Compound; Method; Remark; Ideal work of separation (W_sep) [J m⁻²]
Pnma GdGaO3(100) on P21/c NdSe2(100); ML-r2SCAN+rVV10; this method failed a lab check; 1.07
Si(111)/Nb₂O₅(100) interface; ML-r2SCAN+rVV10; this method failed a lab check; 1.84
P63/mmc Cr2AlC(0001) on P21/c Ca3WO6(010); ML-r2SCAN+rVV10; this method failed a lab check; 2.26
TiRe(100)/TaC(100) interface; ML-r2SCAN+rVV10; this method failed a lab check; 5.78
SiTe₂(011̄1)/ε-GaSe(0001) interface; ML-r2SCAN+rVV10; this method failed a lab check; 0.21
cubic CdSe(110)/tetragonal MoO₂(101) interface; ML-r2SCAN+rVV10; this method failed a lab check; 0.82
TiSi₂(010) [Cmcm]/PtSe₂(0001) interface; ML-r2SCAN+rVV10; this method failed a lab check; 1.51
Y₅Si₃(0001)/K₂PtCl₄(111) interface; ML-r2SCAN+rVV10; this method failed a lab check; 2.58
CaHBr(001)/cubic ZnS(110) interface; ML-r2SCAN+rVV10; this method failed a lab check; 0.19
Pd₇Se₄(110)/Li₃TaO₄(001) interface; ML-r2SCAN+rVV10; this method failed a lab check; 0.89
TiN(100)/HfSe₂(0001) interface; ML-r2SCAN+rVV10; this method failed a lab check; 0.86
P21/m PbTi3O7(001) on I-42d ZnGeP2(101); ML-r2SCAN+rVV10; this method failed a lab check; 0.79
F-43m CdSe(110) on P63/mmc BaNiO3(10-10); ML-r2SCAN+rVV10; this method failed a lab check; 0.44
F-43m ZnS(110) on Pn-3m Cu2O(110); ML-r2SCAN+rVV10; this method failed a lab check; 0.97
Zr(0001)/Ga₂AsP(112) [zincblende (110)] interface; ML-r2SCAN+rVV10; this method failed a lab check; 2.81
SrAl₄O₇(110)/GaP(110) interface, coincidence cell 3; ML-r2SCAN+rVV10; this method failed a lab check; 1.38
TiGe₂(111)/Bi₁₂SiO₂₀(110) interface; ML-r2SCAN+rVV10; this method failed a lab check; 0.87
Pnnm CaBr2(110) on C2/c Lu2SiO5(10-1); ML-r2SCAN+rVV10; this method failed a lab check; 0.79
Pt(100)/TiAl(001) interface; ML-r2SCAN+rVV10; this method failed a lab check; 6.88
PtSb(101̄0)/TiCoSb(100) interface; ML-r2SCAN+rVV10; this method failed a lab check; 1.98
Cmcm ZrGe2(001) on F-43m GaAs(110); ML-r2SCAN+rVV10; this method failed a lab check; 1.03
Ta₂C(0001)/rhombohedral MoS₂(0001) interface; ML-r2SCAN+rVV10; this method failed a lab check; 2.38
V₂B₃(010)/SiS₂(110) interface, coincidence cell 2; ML-r2SCAN+rVV10; this method failed a lab check; 1.72
Nb₅N₆(101̄0)/Ru(0001) interface, coincidence cell 3; ML-r2SCAN+rVV10; this method failed a lab check; 4.01
P63/mmc Re(10-10) on C2/m CuTaO3(021); ML-r2SCAN+rVV10; this method failed a lab check; 2.14
NbP(001)/Ti₂N(111) interface; ML-r2SCAN+rVV10; this method failed a lab check; 4.46
LaMg(111)/AlGaN₂(100) [wurtzite (11-20)] interface, coincidence cell 2; ML-r2SCAN+rVV10; this method failed a lab check; 2.43
trigonal La₂O₃(011̄1)/Sb₂Se₃(100) interface; ML-r2SCAN+rVV10; this method failed a lab check; 0.46
Nb₂Se₃(101̄)/LaCrO₃(001) interface; ML-r2SCAN+rVV10; this method failed a lab check; 0.84
NaF(100)/LaScO₃(100) interface; ML-r2SCAN+rVV10; this method failed a lab check; 0.64
CuGaO₂(011̄2)/CsS(011) interface; ML-r2SCAN+rVV10; this method failed a lab check; 0.40
AgInS₂(110)/cubic La₂O₃(110) interface; ML-r2SCAN+rVV10; this method failed a lab check; 1.20